# Learned estimates of DFT results

Q: What does an ML model of a dielectric-dependent hybrid + SOC give for PbTiO3/BaHf0.75Ti0.25O3 on BaHf0.75Ti0.25O3(001) (remark: this method failed a lab check)?
A: The conduction band offset ΔEc (positive if lower in PbTiO3) is 0.95 eV.